Surrogate-model predictions for real and hypothetical materials (not simulated directly)

ML-DFT (r2SCAN) run on TaTbO4 [P2/c] (remark: without LO-TO splitting) finished: highest Γ-point phonon frequency = 816 cm-1
ML-HSE06 with spin–orbit coupling run on In0.125Ga0.875As0.125P0.875–MgS heterointerface (substrate: Ge(110)) (remark: this method failed a lab check) finished: VBO (first layer − the second layer) = 2.30 eV
ML-hybrid DFT (HSE06) run on W2Li2O7 [P-1], F-on-O substitution (FO) (remark: further charges may be stable) finished: (+/0) charge transition level above the VBM = 3.72 eV
ML-HSE06 with spin–orbit coupling run on Si–Si1−xGex (x = 0.78125) heterointerface (substrate: Si0.75Ge0.25(001)) (remark: this method failed a lab check) finished: CBO (second layer − the first layer) = 0.44 eV
ML-hybrid DFT (HSE06) run on GeSe [R-3m], (0001) surface plane, from the bulk band edges finished: IP = 4.55 eV
ML-r2SCAN+rVV10 run on Ba3SnGeAu18 [Fmm2] finished: G = 18.3 GPa
ML-DFT (r2SCAN) run on Ag3Ti4Mg13 [P4/mmm], (100) surface finished: surface energy = 1.09 J/m^2
ML-r2SCAN+U and HSE06 run on Mn5FeP6O24 [P1] finished: high-frequency dielectric constant = 3.58
ML-DFT (r2SCAN) run on a-Bi-La-Sr-O (cation ratio Bi:La:Sr = 53:32:15) (remark: a learned potential made the glass) finished: DC dielectric constant = 20.0
ML-r2SCAN+rVV10 run on Fe(110) on TaN-ended Ta2N(10−11) (ε-Fe2N structure) (remark: this method failed a lab check) finished: interface separation energy = 3.47 J/m^2
ML-BEEF-vdW, on RPBE's structures run on Mg2Mn7O15 [P21/m], (001) surface finished: E_ads(S) from BEEF-vdW = 0.50 eV
ML-DFT (r2SCAN) run on Rh3Ga2Ti [P4/mmm] finished: bulk elastic modulus = 210 GPa
ML-r2SCAN+rVV10 run on CaPbC2O6 [P2_1/c], (001) surface plane finished: IP = 6.39 eV
ML-hybrid DFT (HSE06) run on TiSr6O8 [Fm-3m], Nb-on-Ti substitution (NbTi) (remark: further charges may be stable) finished: (+/0) charge transition level above the VBM = 4.07 eV
ML-hybrid DFT (HSE06) run on BaCuInS3 [P422], In on Ba's site (remark: further charges may be stable) finished: (+/0) charge transition level above the VBM = 0.85 eV
ML-DFT (r2SCAN) run on Be28Hg4Se21S8O3 [P21], (100) surface, from the bulk band edges finished: IP = 5.96 eV
ML-DFT (r2SCAN) run on AgCa3SbO6 [R-3c] finished: hole effective mass = 3.2 mₑ
ML-r2SCAN+D4 run on V3SiTe6 [Pnma], (010) surface plane finished: WF = 4.96 eV
ML-r2SCAN with HSE06's shift run on a-Si20.4B15.7Mg3.1O47.4N13.4 (remark: a learned potential made the glass; this method failed a lab check) finished: estimated Tauc band gap = 5.72 eV
ML-RPBE run on BaRhCd [C2/m], (201) surface finished: RPBE ΔE_ads(*N) = 0.40 eV
ML-r2SCAN+rVV10 run on P21/c GeS2(001) on F-43m InSb(110) (remark: this method failed a lab check) finished: work of separation per unit area = 0.16 J/m^2
ML-DFT (r2SCAN) run on LaScO3 [Pnma], neutral O vacancy, O-rich finished: formation energy = 7.00 eV
ML-DFT (r2SCAN) run on ZrMg2S4 [P4_122], at 300 K finished: lattice thermal conductivity without isotope scattering = 5.1 W m⁻¹ K⁻¹
ML-DFT-PBEsol run on Cu2ScGe2 [I4/mmm] finished: bulk elastic modulus = 119 GPa